ML-HSE06 + SOC predicts that the interface of Al0.3125Ga0.6875As0.4375P0.5625 with InxAl1−xAs (x = 0.25), coherently strained to (001)-oriented InP (remark: this method failed a lab check) has a barrier height for electrons going from the first layer to the second layer of 0.28 eV.
ML-HSE06 + SOC predicts that the interface of Al0.0625Ga0.9375As0.5P0.375Sb0.125 with GaAs1−xSbx (x = 0.0625), coherently strained to (001)-oriented AlAs0.8125P0.1875 (remark: this method failed a lab check) has a barrier height for electrons going from the first layer to the second layer of -0.26 eV.
ML-HSE06 + SOC gives GaAs/In0.8125Al0.1875As0.25P0.75 on InP(001) (remark: this method failed a lab check) a barrier height for electrons going from the first layer to the second layer of 0.22 eV.
ML-HSE06 + SOC predicts that the interface of AlP1−xSbx (x = 0.375) with In0.0625Al0.4375Ga0.5As0.25Sb0.75, coherently strained to (001)-oriented GaSb (remark: this method failed a lab check) has a barrier height for electrons going from the first layer to the second layer of 0.41 eV.
ML-HSE06 + SOC predicts that the interface of GaAs1−xPx (x = 0.5625) with MgS1−xSex (x = 0.875), coherently strained to (110)-oriented GaAs (remark: this method failed a lab check) has a barrier height for electrons going from the first layer to the second layer of 0.21 eV.
ML-HSE06 + SOC gives the interface of InxGa1−xP (x = 0.9375) with InP, coherently strained to (001)-oriented InP (remark: this method failed a lab check) a barrier height for electrons going from the first layer to the second layer of 0.00 eV.
ML-HSE06 + SOC predicts that the interface of In0.3125Al0.3125Ga0.375As with AlAs, coherently strained to (001)-oriented GaP (remark: this method failed a lab check) has a barrier height for electrons going from the first layer to the second layer of -0.21 eV.
ML-HSE06 + SOC predicts that In0.0625Ga0.9375Sb/In0.5Ga0.5Sb on GaSb(001) (remark: this method failed a lab check) has a barrier height for electrons going from the first layer to the second layer of -0.05 eV.
ML-HSE06 + SOC gives In0.1875Al0.125Ga0.6875As/In0.25Ga0.75As0.75Sb0.25 on InP(001) (remark: this method failed a lab check) a barrier height for electrons going from the first layer to the second layer of -0.06 eV.
ML-HSE06 + SOC predicts that GaSb/In0.5625Al0.4375As on In0.5Al0.5As(001) (remark: this method failed a lab check) has a barrier height for electrons going from the first layer to the second layer of -0.44 eV.
ML-HSE06 + SOC predicts that the interface of GaAs1−xPx (x = 0.875) with AlAs1−xPx (x = 0.3125), coherently strained to (001)-oriented Al0.4375Ga0.5625P (remark: this method failed a lab check) has a barrier height for electrons going from the first layer to the second layer of -0.55 eV.
ML-HSE06 + SOC predicts that the interface of InxAl1−xAs (x = 0.4375) with In0.5Al0.5As0.3125P0.6875, coherently strained to (001)-oriented InP (remark: this method failed a lab check) has a barrier height for electrons going from the first layer to the second layer of 0.12 eV.
ML-HSE06 + SOC gives the interface of InxGa1−xAs (x = 0.8125) with AlAs1−xSbx (x = 0.5), coherently strained to (001)-oriented InAs (remark: this method failed a lab check) a barrier height for electrons going from the first layer to the second layer of 1.05 eV.
ML-HSE06 + SOC gives the interface of Si1−xGex (x = 0.0625) with ZnS1−xTex (x = 0.375), coherently strained to (110)-oriented GaAs (remark: this method failed a lab check) a barrier height for electrons going from the first layer to the second layer of 0.43 eV.
ML-HSE06 + SOC predicts that the interface of AlAs1−xPx (x = 0.125) with InxGa1−xSb (x = 0.375), coherently strained to (001)-oriented InAs (remark: this method failed a lab check) has a barrier height for electrons going from the first layer to the second layer of 0.16 eV.
ML-HSE06 + SOC predicts that InAs0.75P0.25/Zn0.625Mg0.375Se0.1875Te0.8125 on Al0.125Ga0.875Sb(001) (remark: this method failed a lab check) has a barrier height for electrons going from the first layer to the second layer of 1.34 eV.